Estimated by a model fitted to DFT

Calculations on a single Sn atom replacing W paired with one Nb atom in place of a host W atom at nearest-neighbour distance in bulk 2H-WS2 with ML-estimated HSE06 yield a binding energy of the neutral pair of -0.12 eV.
Calculations on the 1NN complex of Hf substituting for Mo with the F_i defect in 2H-MoS2 (space group P63/mmc) with ML-estimated HSE06 yield a binding energy with pair and constituents neutral of 0.5 eV.
With ML-estimated HSE06, we obtain for a complex of As on the Zr site and Mn in place of one Hf atom in Hf0.5Zr0.5O2 in hafnia's polar orthorhombic form, with Hf and Zr in alternate (001) planes (remark: shallow levels aren't counted) a -1/-3 charge-state transition energy above the VBM of 3.73 eV.
With ML-predicted HSE06, we obtain for Cl_Si–V_Si pair in charge state 0 in SiC (4H) an energy barrier for diffusion (excluding formation) of 5.18 eV.
With ML-estimated HSE06, we obtain for the F-on-O substitution directly beside the C-on-O substitution in hexagonal La2O3 a defect-pair binding energy for C_O(0) + F_O(+1) → C_O–F_O(+1) of 0.1 eV.
Calculations on a Fe interstitial beside a Si_B substitution in h-BN with ML-predicted HSE06 (remark: shallow levels aren't counted) yield a charge transition level (+1/0) below the conduction band minimum of 2.58 eV.
Calculations on the Mo_Ge-Zr_Ge pair in rutile GeO2 with surrogate HSE06 yield a binding energy of the pair in charge state 0 of 0.26 eV.
With ML-estimated HSE06, we obtain for the nearest-neighbour pair of one Ca atom in place of a host Ga atom and the Sc_Ga substitutional defect in wurtzite GaN (remark: shallow levels aren't counted) a E(+1/0) − E_VBM of 0.07 eV.
Calculations on Ag substituting for Si next to a Cl atom at an interstitial site in silicon with surrogate HSE06 yield a complex binding energy with E_F at mid-gap of 1.06 eV.
With ML-estimated HSE06, we obtain for the nearest-neighbour pair of one Mn atom in place of a host Hf atom and Te substituting for O in hafnon, HfSiO4 an energy lowering upon pairing, Mn_Hf(0) + Te_O(+2) → Mn_Hf–Te_O(+2) of 1.69 eV.
Calculations on Zn on B's site next to interstitial N in zinc-blende BAs with ML-estimated HSE06 yield a binding energy at E_F = the valence band's top of 0.7 eV.
Calculations on a nearest-neighbor pair of interstitial Ni and a Be atom at an interstitial site in HfO2 (space group Pca21) with ML-predicted HSE06 (remark: shallow levels aren't counted) yield an energy of the -2/-4 transition above the valence band top of 5.68 eV.
Calculations on I in place of one F atom paired with O at a F site in CaF2 (space group Fm-3m) with ML-HSE06 (remark: shallow levels aren't counted) yield a transition level above valence band (+3/+2) of 1.27 eV.
Calculations on a single C interstitial with a single Zn atom replacing Y as its nearest neighbour in bixbyite Y2O3 with ML-HSE06 (remark: shallow levels aren't counted) yield a 0/-1 thermodynamic level (from VBM) of 3.3 eV.
Calculations on a single Ca atom replacing Ga and Ga substituting for As on neighbouring sites in ZB GaAs with surrogate HSE06 (remark: shallow levels aren't counted) yield a transition level above valence band (+1/0) of 0.12 eV.
With surrogate HSE06, we obtain for Hf substituting for Al adjacent to a single W atom replacing Al in zinc-blende AlAs a binding energy (positive if they attract) (Hf_Al(+1) + W_Al(+1) → Hf_Al–W_Al(+2)) of -0.07 eV.
With estimated HSE06, we obtain for C on the O sublattice next to the Cu interstitial in m-ZrO2 a pair binding energy at total charge -1 of 1.57 eV.
Calculations on the Au interstitial in the -1 charge state in BeO (space group P63mc) (wurtzite) with ML-estimated r2SCAN yield a migration energy of 1.03 eV.
With ML-HSE06, we obtain for a complex of a Be_i interstitial and interstitial carbon in zinc-blende InP (space group F-43m) a binding energy for all-neutral constituents of 2.26 eV.
Calculations on the +3 state of diffusing Lu interstitials in Si2N2O (orthorhombic) with ML-predicted HSE06 yield a migration barrier of 1.44 eV.
With surrogate hybrid DFT (HSE06), we obtain for a pair made of interstitial vanadium and a vacant N site in 2H-aluminium nitride an association energy (Va$_\text{N}^{×}$ + vanadium$_\text{i}^{•}$ ⇌ (Va$_\text{N}$–vanadium$_\text{i}$)$^{•}$, positive means attraction) of 2.38 eV.
Calculations on the complex formed by chlorine on the oxygen site and an interstitial vanadium atom in rhombohedral lanthanum aluminum oxide (space group #167) with estimated HSE06 yield a binding energy of the complex (positive if bound) for (Cl(O)–vanadiumᵢ)[4+] from Cl(O)[+] + vanadiumᵢ[3+] of -0.28 eV.
Calculations on a tungsten atom occupying a tin site paired with the oxygen vacancy in rutile SnO2 (space group P42/mnm) with ML-predicted HSE06 yield an energy released by the reaction W_Sn(+1) + v_O(+1) → W_Sn–v_O(+2) of 0.4 eV.
With ML-estimated HSE06, we obtain for Mg on Ga's site next to interstitial Cl in zinc-blende GaP a binding energy, neutral complex from neutral partners of 1.97 eV.